Crystal  Space group  Theory  Plasma frequency [eV]
CuZn2Al  Pmm2  ML-DFT (r2SCAN)  7.76
tetragonal intermetallic Pd₂AlZn  P4/mmm  ML-DFT (r2SCAN)  7.75
tetragonal intermetallic V₄GaTi₄  P4/mbm  ML-DFT (r2SCAN)  2.29
orthorhombic intermetallic BaCaZrNb  Amm2  ML-DFT (r2SCAN)  2.28
monoclinic yttrium iron carbide Y₇Fe₄C₉  C2/m  ML-DFT (r2SCAN)  1.44
triclinic lanthanum silver zinc fluoride LaAg₂ZnF₈  P1̄  ML-DFT (r2SCAN)  0.62
Sc2AuZn3  P4/mmm  ML-DFT (r2SCAN)  4.51
tetragonal titanium rhodium antimonide TiRhSb₂  P4/nmm  ML-DFT (r2SCAN)  3.49